Machine-learned estimates follow: all values approximate what the named method would give, and none is a calculation or measurement. Some random noise has been added.

For the Pd (001)/B-terminated Mo2B (001) interface after the addition of 4.9e14 atoms/cm² of hydrogen (remark: not checked against measurements), the ML-predicted r2SCAN meta-GGA film-substrate work of separation (including relaxation, with the impurity remaining on the surface where it is more stable) is 3.3 J/m^2.
The short answer is that the ML-predicted HSE06 hybrid DFT binding energy for neutral defects (energy released on pairing) for a complex of an interstitial Li atom and Br at the O position in θ-alumina is -0.84 eV.
The value we adopt for the ML-predicted r2SCAN meta-GGA bulk-to-interface segregation energy of an extra platinum atom between lattice sites at the interface of Si (001) with an overlayer of Er5Si3 (remark: an idealized interface) is about -3.3 eV.
Estimated pairing energy (isolated neutral defects minus neutral pair, positive if bound) for the nearest-neighbour configuration of an empty S lattice site and one lithium atom adsorbed on the sheet in single-layer MoS2 (ML-predicted HSE06 hybrid DFT): 1.7 eV.
For a substitutional C atom next to a substitutional La atom (C_Ge–La_Ge) in diamond-cubic Ge (Fd-3m), ML-predicted HSE06 hybrid DFT gives the binding energy (positive if they attract) (between neutral defects) as 1.42 eV.
We consider a film of Rh (111) on α-cristobalite-structured SiO2 (111) with 5.7 atoms/nm² of oxygen at the interface (remark: not checked against measurements), for which the ML-predicted r2SCAN meta-GGA relaxed work of separation is 0.3 J/m^2.
We consider the scandium-sulfur pair (Sc_Ge–Sᵢ) in zinc-blende SiGe (No. 216, atomically ordered alloy), for which the ML-predicted HSE06 hybrid DFT binding energy E_b (isolated defects minus complex) for neutral pair from neutral constituents is 2.08 eV.
